compound & functional & remark & barrier height ΦBn [eV] \\
\hline
ErBi in contact with O-terminated diamond(100) & ML-r²SCAN with HSE06 band edges & this method failed a lab check; 4f levels left out & 3.39 \\
Ti2N in contact with AlN(000-1) & ML-r²SCAN with HSE06 band edges & this method failed a lab check & 2.04 \\